Calculated results with some random noise added

Calculations on the complex formed by a vacant Hf site and the H interstitial in ferroelectric orthorhombic hafnium oxide with approximate DFT-HSE06 (remark: v_Hf–H_i(-5) may not be converged; v_Hf(-4) may not be converged; v_Hf can rearrange into a lower defect) yield a binding energy (positive if they attract) (Fermi level at the conduction band's bottom) of 0.13 eV.